Estimated by a model fitted to DFT

Calculations on a F-on-O substitution complexed with a Na-on-Be substitution (F$_{\mathrm{O}}$–Na$_{\mathrm{Be}}$) in alpha-beryllium oxide with ML-estimated hybrid DFT (HSE06) yield a binding energy (> 0 is attractive) for Fermi energy at mid-gap of 1.65 eV. Calculations on a Hf-on-Cu substitution complexed with Be at an interstitial site (Hf$_{\mathrm{Cu}}$–Be$_{\mathrm{i}}$) in Cu$_2$O (cuprous oxide) (Pn-3m) with ML-hybrid DFT (HSE06) yield a binding energy (> 0 is attractive) for Fermi energy at mid-gap of 0.04 eV. With ML-estimated hybrid DFT (HSE06), we obtain for In on Ge's site next to Nb on Ge's site in diamond-cubic Ge (Fd-3m) a binding energy (> 0 is attractive) for (In$_{\mathrm{Ge}}$-Nb$_{\mathrm{Ge}}$)$^{0}$ formed from In$_{\mathrm{Ge}}^{1-}$ + Nb$_{\mathrm{Ge}}^{1+}$ of 0.59 eV. Calculations on a C-on-Sn substitution complexed with a Ni-on-Sn substitution (C$_{\mathrm{Sn}}$–Ni$_{\mathrm{Sn}}$) in rutile tin dioxide (P4$_2$/mnm) with estimated hybrid DFT (HSE06) yield a binding energy (> 0 is attractive) for (C$_{\mathrm{Sn}}$-Ni$_{\mathrm{Sn}}$)$^{2-}$ formed from C$_{\mathrm{Sn}}^{0}$ + Ni$_{\mathrm{Sn}}^{2-}$ of 0.54 eV. Calculations on Al on Hf's site next to interstitial Be in HfZrO4 (Pc) (an ordered alloy) with estimated hybrid DFT (HSE06) yield a binding energy (> 0 is attractive) for (Al$_{\mathrm{Hf}}$-Be$_{\mathrm{i}}$)$^{1-}$ formed from Al$_{\mathrm{Hf}}^{1-}$ + Be$_{\mathrm{i}}^{0}$ of 0.59 eV. Calculations on La on Y's site next to interstitial N in cubic Y2O3 (Ia-3) with ML-hybrid DFT (HSE06) yield a binding energy (> 0 is attractive) for (La$_{\mathrm{Y}}$-N$_{\mathrm{i}}$)$^{2-}$ formed from La$_{\mathrm{Y}}^{0}$ + N$_{\mathrm{i}}^{2-}$ of 0.26 eV. Calculations on N on P's site next to interstitial K in zinc-blende InP (F-43m) with surrogate hybrid DFT (HSE06) yield a binding energy (> 0 is attractive) for neutral pair from neutral constituents of 0.05 eV. Calculations on a K-on-Zr substitution complexed with a Mn-on-Zr substitution (K$_{\mathrm{Zr}}$–Mn$_{\mathrm{Zr}}$) in monoclinic zirconia with surrogate hybrid DFT (HSE06) yield a binding energy (> 0 is attractive) for (K$_{\mathrm{Zr}}$-Mn$_{\mathrm{Zr}}$)$^{1-}$ formed from K$_{\mathrm{Zr}}^{1-}$ + Mn$_{\mathrm{Zr}}^{0}$ of 0.99 eV. With estimated hybrid DFT (HSE06), we obtain for Ag on Zn's site next to a vacancy of O in wurtzite ZnO (P63mc) a binding energy (> 0 is attractive) for (Ag$_{\mathrm{Zn}}$-Va$_{\mathrm{O}}$)$^{1-}$ formed from Ag$_{\mathrm{Zn}}^{1-}$ + Va$_{\mathrm{O}}^{0}$ of 0.95 eV. With ML-estimated hybrid DFT (HSE06), we obtain for an Al-on-Ti substitution complexed with a Zn-on-Ti substitution (Al$_{\mathrm{Ti}}$–Zn$_{\mathrm{Ti}}$) in rutile (titanium dioxide) a binding energy (> 0 is attractive) for (Al$_{\mathrm{Ti}}$-Zn$_{\mathrm{Ti}}$)$^{1-}$ formed from Al$_{\mathrm{Ti}}^{1-}$ + Zn$_{\mathrm{Ti}}^{0}$ of 0.4 eV. Calculations on a Cl-on-O substitution complexed with a Si-on-O substitution (Cl$_{\mathrm{O}}$–Si$_{\mathrm{O}}$) in α-alumina (R-3c) with ML-estimated hybrid DFT (HSE06) yield a binding energy (> 0 is attractive) for neutral pair from neutral constituents of 4.85 eV. With estimated hybrid DFT (HSE06), we obtain for a Cl-on-O substitution complexed with a Ta-on-Ga substitution (Cl$_{\mathrm{O}}$–Ta$_{\mathrm{Ga}}$) in monoclinic gallium oxide a binding energy (> 0 is attractive) for Fermi energy at the conduction band edge of -0.04 eV. With ML-predicted hybrid DFT (HSE06), we obtain for an O-on-N substitution complexed with the Ga self-interstitial (O$_{\mathrm{N}}$–Ga$_{\mathrm{i}}$) in wurtzite gallium nitride a binding energy (> 0 is attractive) for (O$_{\mathrm{N}}$-Ga$_{\mathrm{i}}$)$^{0}$ formed from O$_{\mathrm{N}}^{1+}$ + Ga$_{\mathrm{i}}^{1+}$ + 2 e⁻ of 0.82 eV. Calculations on a Hf-on-Si substitution complexed with a Zr-on-Si substitution (Hf$_{\mathrm{Si}}$–Zr$_{\mathrm{Si}}$) in β-silicon nitride (P6$_3$/m) with surrogate hybrid DFT (HSE06) yield a binding energy (> 0 is attractive) for (Hf$_{\mathrm{Si}}$-Zr$_{\mathrm{Si}}$)$^{2-}$ formed from Hf$_{\mathrm{Si}}^{1-}$ + Zr$_{\mathrm{Si}}^{1-}$ of 0.43 eV. Calculations on an Al-on-C substitution complexed with a Ti-on-C substitution (Al$_{\mathrm{C}}$–Ti$_{\mathrm{C}}$) in 3C-silicon carbide (F-43m) with estimated hybrid DFT (HSE06) yield a binding energy (> 0 is attractive) for (Al$_{\mathrm{C}}$-Ti$_{\mathrm{C}}$)$^{0}$ formed from Al$_{\mathrm{C}}^{0}$ + Ti$_{\mathrm{C}}^{0}$ of 0.57 eV. Calculations on a Ga-on-Zr substitution complexed with a Mg-on-Si substitution (Ga$_{\mathrm{Zr}}$–Mg$_{\mathrm{Si}}$) in zircon (ZrSiO$_4$) with ML-predicted hybrid DFT (HSE06) yield a binding energy (> 0 is attractive) for Fermi energy at mid-gap of -0.36 eV.